Ti6RhZn (Pm-3, No. 200) by ML-DFT-r2SCAN -> cohesive energy 4.67 eV per atom
HoAuS2 (P3m1, No. 156) by ML-r²SCAN+rVV10 -> cohesive energy 5.07 eV per atom
LuNiGa2 (Cmcm, No. 63) by ML-DFT-r2SCAN -> cohesive energy 4.33 eV per atom
RuPdPtCu (P4mm, No. 99) by ML-DFT-r2SCAN -> cohesive energy 5.05 eV per atom
CuGe2BAs4 (I-4, No. 82) by ML-r²SCAN+rVV10 -> cohesive energy 3.83 eV per atom
Pb15Zr16PoO48 (Cm, No. 8) by ML-DFT-r2SCAN -> cohesive energy 6.09 eV per atom
Hf5ZnC8 (P-6m2) by ML-DFT-r2SCAN -> cohesive energy 7.17 eV per atom
Ta3Te2S4 (R-3m, No. 166) by ML-r²SCAN+rVV10 -> cohesive energy 5.61 eV per atom
Ag2LaSi (P4mm, No. 99) by ML-DFT-r2SCAN -> cohesive energy 3.93 eV per atom
Mn2AgIn6 (C2/m, No. 12) by ML-DFT-r2SCAN -> cohesive energy 2.64 eV per atom
Ba3CaInPd6 (Pmm2, No. 25) by ML-DFT-r2SCAN -> cohesive energy 3.85 eV per atom
YFeIn12Se21 (P1, No. 1) by ML-r²SCAN+rVV10 -> cohesive energy 3.49 eV per atom
C10H12NiN2O8S2 (P21/c, No. 14) by ML-r²SCAN+rVV10 -> cohesive energy 4.77 eV per atom
Sc3Fe3AgZn2 (P-62m, No. 189) by ML-DFT-r2SCAN -> cohesive energy 3.63 eV per atom
NbTcB4 (Pmmn) by ML-DFT-r2SCAN -> cohesive energy 6.84 eV per atom
Y2RhSn (P21/m, No. 11) by ML-DFT-r2SCAN -> cohesive energy 5.09 eV per atom